ML estimates for real and hypothetical materials (not calculations).

Task: estimate the ML-r²SCAN result for monoclinic RbV(CN)<sub>3</sub> (P2<sub>1</sub>/c).
Answer: shear sound velocity 2.19 km/s

Task: estimate the ML-r²SCAN result for La2YAlC (P4/mmm).
Answer: shear sound velocity 2.99 km/s